Surrogate-model predictions

With ML-estimated r2SCAN+rVV10, we obtain for Fd-3m ScNi2(111) on R-3m Bi2Te3(0001) (remark: this method failed a lab check: work of separation) a work of separation of 1.9 J/m².
With ML-estimated r2SCAN+rVV10, we obtain for rock-salt lithium iodide (111) covered by rhombohedral HgIn(01-12) (remark: this method failed a lab check: work of separation) a work of separation of 0.4 J/m².
With ML-estimated r2SCAN+rVV10, we obtain for I-42d CuInS2(101) on Fm-3m KF(100) a work of separation of 0.2 J/m².
Calculations on AlB2-type yttrium disilicide (10-11) covered by hexagonal Hf5Si3(0001) with ML-estimated r2SCAN+rVV10 yield a work of separation of 2.8 J/m².
With ML-estimated r2SCAN+rVV10, we obtain for Pna21 MgGeN2(010) on I41/a CaWO4(001) a work of separation of 1.9 J/m².
With ML-estimated r2SCAN+rVV10, we obtain for Pm-3m CoGa(110) on R-3m RbLuSe2(11-20) (remark: this method failed a lab check: work of separation) a work of separation of 0.9 J/m².
Calculations on cubic silver bromide (100) covered by cubic silicon(100) with ML-estimated r2SCAN+rVV10 yield a work of separation of 1.2 J/m².
With ML-estimated r2SCAN+rVV10, we obtain for rhombohedral cesium dichloroiodide (01-12) covered by orthorhombic iron monoboride (110) (remark: this method failed a lab check: work of separation) a work of separation of 0.9 J/m².
Calculations on orthorhombic copper germanium telluride (101) covered by hexagonal strontium(0001) with ML-estimated r2SCAN+rVV10 yield a work of separation of 1.6 J/m².
With ML-estimated r2SCAN+rVV10, we obtain for tetragonal hafnium oxide (101) covered by xenotime terbium phosphate (100) a work of separation of 1.6 J/m².
Calculations on fcc platinum(100) covered by anti-ThCr2Si2-type Gd2BiO2(001) with ML-estimated r2SCAN+rVV10 yield a work of separation of 4.2 J/m².
With ML-estimated r2SCAN+rVV10, we obtain for rhombohedral calcium carbonate (10-14) covered by C49 zirconium disilicide (010) (remark: this method failed a lab check: work of separation) a work of separation of 1 J/m².
With ML-estimated r2SCAN+rVV10, we obtain for I4/mcm Zr2Si(001) on Fd-3m YPt2(111) a work of separation of 4.1 J/m².
With ML-estimated r2SCAN+rVV10, we obtain for I4/mmm Ba2ZrS4(001) on I23 Bi12GeO20(100) a work of separation of 0.7 J/m².
Calculations on cubic zirconia(110) covered by rhombohedral rubidium iodate (11-20) with ML-estimated r2SCAN+rVV10 yield a work of separation of 1.2 J/m².
Calculations on tetragonal CoPt(100) covered by rhombohedral arsenic(0001) with ML-estimated r2SCAN+rVV10 yield a work of separation of 2.2 J/m².